Every entry in this file is a machine-learned estimate of what the listed functional would return, not a calculated or measured result. Some random noise has been added.

At the ML-estimated r2SCAN level, the separation energy per unit area (after relaxation, impurity kept on the side that minimizes the energy) for the Os(0001)/Pt-ended PtCoO2(0001) (delafossite structure) stack with H at an areal density of 4.2 nm^-2 between the layers (remark: not checked against measurements) is about 4.1 J/m2.
Within ML-estimated r2SCAN+rVV10, the work of separation after relaxation for the Al(111)-on-YB6(111) (calcium hexaboride structure) interface carrying S at 0.85 monolayer coverage (remark: this method has passed no lab check, and failed one on pairs that react) comes to 1.25 J/m².
Checked the ML-estimated r2SCAN work of adhesion (energy per area to part the interface into relaxed surfaces, leaving the impurity where the energy is lower) for the Ag(111)-on-Ni2Si(210) (Co2Si structure) interface carrying N at a coverage of 1.33 ML (remark: not checked against measurements) and got 0.58 J/m2.
For a system consisting of Bi(0001) on matlockite-type BiOCl(001) with 0.71 ML of Si between them (remark: this method failed a lab check: a work of adhesion's change between two substrates), the ML-estimated r2SCAN+rVV10 film-substrate work of separation (including relaxation, with the impurity remaining on the surface where it is more stable) is 0.3 J/m².
Using ML-estimated r2SCAN+rVV10, we find that the relaxed adhesion energy (work per area to split the interface, minimized over which surface keeps the impurity) for a layer of Au(111) on a substrate of VSi2(0001) (C40 structure) with 3.8 Cr atoms per square nanometre sandwiched between them (remark: this method has passed no lab check, and failed one on pairs that react) is about 2.8 J/m2.
